Task: estimate the ML-r2SCAN result for NiAs on ZnO(0001).
Answer: interface energy 1.25 J/m²

Task: estimate the ML-r2SCAN result for Au2Ga on AlN(000-1).
Answer: interface energy 1.32 J/m²

Q: What does ML-r2SCAN give for K on ZnTe(001)?
A: The interface energy is -2.10 J/m².

Task: estimate the ML-r2SCAN result for Er5Si3 on O-terminated diamond(001).
Answer: interface energy -5.34 J/m²

Q: What does ML-r2SCAN give for the interface between rhodium monotelluride and 6H-SiC(0001)?
A: The interface energy is 0.82 J/m².

Task: estimate the ML-r2SCAN result for the interface between WNi4 and aluminum antimonide (001).
Answer: interface energy 0.43 J/m²

Task: estimate the ML-r2SCAN result for Rh2P on Si(111).
Answer: interface energy 0.04 J/m²

Q: What does ML-r2SCAN give for Er5Ga3 on GaN(000-1)?
A: The interface energy is -0.10 J/m².

Task: estimate the ML-r2SCAN result for Pt3Te4 on Ga2AsP(001).
Answer: interface energy 0.60 J/m²

Q: What does ML-r2SCAN give for GdB6 on InGaAs2(110)?
A: The interface energy is 0.85 J/m².

Task: estimate the ML-r2SCAN result for the interface between Sc3In and 3C-SiC(001).
Answer: interface energy 1.02 J/m²

Task: estimate the ML-r2SCAN result for the interface between Ni3Sn4 and aluminum nitride (000-1).
Answer: interface energy 2.07 J/m²